Values estimated by a neural network for materials that may not exist:

ML-r2SCAN meta-GGA predicts that Ce2CuS5 (#9) has an electron effective mass m* of 31 m_0.

ML-r2SCAN meta-GGA gives Sc5As4S (#71) a free-carrier plasma frequency of 3.44 eV.

ML-r²SCAN+rVV10 predicts that C4H6In4O (#19) has an electron effective mass m* of 0.46 m_0.

ML-r2SCAN meta-GGA predicts that a (100) slab of zinc-blende ZnO has a surface energy per unit area of 1.67 J m⁻².

ML-r²SCAN with HSE06 band edges predicts that substitutional O on the N site (O_N) in MgB9N (#166) (remark: further charges may be stable) has a (0/+1) defect level above the top of the valence band of 2.37 eV.

ML-r²SCAN+rVV10 with HSE06 band edges predicts that P-3m1 Ho2O2Se(0001) on R-3m CdCl2(0001) (remark: 4f levels left out) has a valence band offset of Ho2O2Se with respect to CdCl2 of 4.28 eV.

ML-r²SCAN+rVV10 predicts that glassy TaLaOx (Ta:La = 91:9) (remark: a learned potential made the glass) has a formation energy of -3.10 eV per atom.

ML-r²SCAN+rVV10 with HSE06 band edges predicts that cubic zinc selenide (110) grown on orthorhombic tetraindium tritelluride (010) has a valence band offset of ZnSe with respect to In4Te3 of -1.27 eV.

ML-r²SCAN+rVV10 with HSE06 band edges gives rhombohedral tellurium trioxide (0001) grown on cubic gallium arsenide (110) a valence band offset of TeO3 with respect to GaAs of -2.78 eV.

ML-r²SCAN on a learned potential's paths gives Ti_i migration in DyTi (#225) (path: the easiest) a diffusion energy barrier of 0.36 eV.

ML-r2SCAN meta-GGA gives glassy Mg-La-O-N (cation ratio Mg:La = 77:23, N/(N+O) = 0.28) (remark: a learned potential made the glass) a formation energy of -2.23 eV per atom.

ML-r²SCAN+rVV10 gives Cu3TiO2F6 (#164) an effective mass of a hole (m*h) of 12.2 m_0.

ML-r²SCAN+rVV10 gives amorphous Na7Se93 (remark: a learned potential made the glass) a formation energy of 0.03 eV per atom.

ML-HSE06 hybrid DFT predicts that Mn2Al4Si5O18 (Cccm) has an estimated bandgap energy of 5.19 eV.

ML-r²SCAN+rVV10 predicts that Sr3Bi2Se6 (#36) has an electron effective mass m* of 0.29 m_0.

ML-HSE06 hybrid DFT predicts that Rb2CdSiO4 (#29) has an estimated bandgap energy of 4.26 eV.

ML-HSE06 hybrid DFT predicts that In on Cd's site in Cd3MgSe4 (P-43m) (remark: further charges may be stable) has a (0/+1) defect level above the top of the valence band of 2.05 eV.

ML-r2SCAN meta-GGA gives CaPd9Si2 (#123) an enthalpy of formation of -0.51 eV per atom.

ML-r²SCAN, quasi-harmonic to first order gives LaNiTe (#109) a r²SCAN orientation-averaged coefficient of linear thermal expansion at 300 K of 12.7 ×10⁻⁶ K⁻¹.

ML-r2SCAN meta-GGA predicts that hafnium in aluminum at 600 K has a grain boundary segregation free energy of -0.33 eV.

ML-HSE06 hybrid DFT predicts that interstitial Rb in RbNiThS3 (Cmcm) (remark: further charges may be stable) has a (0/+1) defect level above the top of the valence band of 1.76 eV.

ML-r2SCAN meta-GGA gives the a-HfO2–Nb3Ru interface (remark: a learned potential made the glass) an unrelaxed W_sep of 3.02 J m⁻².

ML-r2SCAN meta-GGA gives glassy SiAlOx (Si:Al = 96:4) (remark: a learned potential made the glass) an estimated energy gap including band tails of 5.23 eV.

ML-r2SCAN meta-GGA gives a (101) slab of Fe3Ni4 (#71) a work function φ of 4.76 eV.